# Approximate values from a learned model for materials that may not exist (not first-principles results)

CaSr3Hf2Ti2O12 (space group R3m); ML-DD-r²SCANH with spin-orbit coupling; excess of the least direct gap over the band gap by DD-r2SCANH: 0.00 eV
Rb2HgO2 (space group I4/mmm); ML-DD-r²SCANH with spin-orbit coupling; excess of the least direct gap over the band gap by DD-r2SCANH: 0.25 eV